Calculated results with some random noise added

Compound	Space group	System	Method	Remark	Result
monoclinic HfO2	P21/c	complex of substitutional calcium on the hafnium sublattice and tungsten in place of one hafnium atom	approximate HSE06	the host may rearrange around Ca_Hf–W_Hf(+2)	E(+2/0) − E_VBM 0.72 eV
Hf0.5Zr0.5O2 in hafnia's polar orthorhombic form, with Hf and Zr in alternate (001) planes	-	one C atom in place of a host O atom next to C at a site normally held by O	approximate HSE06	a level of C_O–C_O may be missing	energy of the 0/-2 transition above the valence band top 4.08 eV
wurtzite AlN	-	C_N-Hf_Al complex	approximate HSE06	-	binding energy (Fermi level at mid-gap) 0.86 eV
hexagonal La2O3	P-3m1	H_i interstitial next to an O interstitial	approximate HSE06	-	binding energy for E_F pinned at mid-gap 0.58 eV
ZnTe	F-43m	nearest-neighbor pair of the Te vacancy and the Te vacancy	approximate HSE06	v_Te–v_Te can rearrange into a lower defect; v_Te can rearrange into a lower defect	binding energy for v_Te(+2) + v_Te(+2) → v_Te–v_Te(+4) -1.34 eV
α-Al2O3	-	complex of a N_O substitution and substitutional zinc on the aluminum sublattice	approximate HSE06	-	defect-pair binding energy for N_O(0) + Zn_Al(-1) → N_O–Zn_Al(-1) -0.05 eV
diamond cubic Si	Fd-3m	Ga on Si's site next to interstitial Co	approximate HSE06	-	binding energy (positive if they attract) (Ga_Si(-1) + Co_i(+1) → Ga_Si–Co_i(0)) 0.43 eV
zinc-blende SiC	-	first-neighbour pair formed by the C vacancy and one O atom in place of a host C atom	approximate HSE06	-	E(+2/+1) − E_VBM 1.16 eV